Estimated by a model fitted to DFT

Crystal  Functional  Remark  Interfacial work of separation [J m-2]
ScAl$_3$(111)/LaBO$_3$(011) junction  ML-r2SCAN+rVV10  this method failed a lab check: work of separation  1.2
Y$_4$C$_5$(100)/Cu$_2$MgSiS$_4$(010) junction  ML-r2SCAN+rVV10  this method failed a lab check: work of separation  1